* Ag₂Mo₂S₁₁Se₂ in C2/c: ML-r2SCAN + spin-orbit coupling VB spin-splitting coefficient α 0.0000 eV Å
* YAg3Te3 in R-3: ML-r2SCAN and r2SCAN+rVV10 lattice contribution to the permittivity ε_latt 7.4